Machine-learning estimates, not calculations

When Pmn21 Te2SO7(110) on P-1 Mg2V2O7(001) is calculated with ML-r2SCAN+rVV10, the W_sep is 0.7 J/m².
When Zn(0001) on WO3(001) (monoclinic tungsten trioxide structure) is calculated with ML-r2SCAN+rVV10 (remark: this method failed a lab check: a work of adhesion's change between two substrates), the W_sep is 0.6 J/m².
We ran ML-r2SCAN+rVV10 on Pd2B(110) grown on Ag3PS4(100) (remark: this method failed a lab check: work of separation) and found that its W_sep is 1.5 J/m².
When Mo3Ga(110) grown on Zr5Si3(10-10) is calculated with ML-r2SCAN+rVV10, the W_sep is 4.6 J/m².
We ran ML-r2SCAN+rVV10 on CaAg(001) grown on Ag2F(10-10) and found that its W_sep is 3.1 J/m².
We ran ML-r2SCAN+rVV10 on TiH2(112) grown on W2C(010) and found that its W_sep is 3.4 J/m².
We ran ML-r2SCAN+rVV10 on YIr2(100) grown on Cu3VS4(100) (remark: this method failed a lab check: work of separation) and found that its W_sep is 2.3 J/m².
We ran ML-r2SCAN+rVV10 on La(001) on ScPO4(100) (zircon structure) (remark: this method failed a lab check: a work of adhesion's change between two substrates) and found that its W_sep is 1 J/m².
We ran ML-r2SCAN+rVV10 on P6222 NbSi2(10-10) on P42/nmc Nb4O5(100) and found that its W_sep is 4.2 J/m².
We ran ML-r2SCAN+rVV10 on BaHBr(001) grown on Bi12SiO20(100) and found that its W_sep is 0.4 J/m².
We ran ML-r2SCAN+rVV10 on LiPd(0001) grown on SnSe(100) (Pnma) (remark: this method failed a lab check: work of separation) and found that its W_sep is 1.3 J/m².
When NiB(010) grown on TiSi2(111) (Fddd) is calculated with ML-r2SCAN+rVV10, the W_sep is 2.3 J/m².
We ran ML-r2SCAN+rVV10 on hexagonal BN(0001) grown on PbSe(100) and found that its W_sep is 0.3 J/m².
We ran ML-r2SCAN+rVV10 on Os(0001) on top of ScB2(10−11) (aluminium diboride type) (remark: this method has passed no lab check, and failed one on pairs that react) and found that its W_sep is 4 J/m².
We ran ML-r2SCAN+rVV10 on PrMg2(110) grown on CuGaO2(01-12) (remark: this method failed a lab check: work of separation) and found that its W_sep is 2 J/m².
When Cu(111) on top of Ta-ended Ta2B(001) (CuAl2 type) is calculated with ML-r2SCAN+rVV10 (remark: this method has passed no lab check, and failed one on pairs that react), the W_sep is 4.1 J/m².
When Ag(100) grown on ThRh3(100) is calculated with ML-r2SCAN+rVV10, the W_sep is 3.6 J/m².
When LaPd3(111) grown on Ga4GeO8(20-1) is calculated with ML-r2SCAN+rVV10 (remark: this method failed a lab check: work of separation), the W_sep is 1 J/m².
When P63/mmc AuSn(10-10) on P63/mmc Nd(0001) is calculated with ML-r2SCAN+rVV10, the W_sep is 2.4 J/m².
When GaAsO4(01-12) grown on ScAlN2(110) [wurtzite (10-10)] is calculated with ML-r2SCAN+rVV10, the W_sep is 2.1 J/m².
When CaTi2O4(021) grown on In(110) is calculated with ML-r2SCAN+rVV10, the W_sep is 2.1 J/m².
We ran ML-r2SCAN+rVV10 on TaIr3(110) grown on Mo(111) and found that its W_sep is 6 J/m².
We ran ML-r2SCAN+rVV10 on Al(001) on top of Al2O3(01−12) (corundum structure) (remark: this method failed a lab check: a work of adhesion's change between two substrates) and found that its W_sep is 1.1 J/m².
We ran ML-r2SCAN+rVV10 on CuPd(110) on top of W5Si3(101) (W5Si3 type) (remark: this method has passed no lab check, and failed one on pairs that react) and found that its W_sep is 3.9 J/m².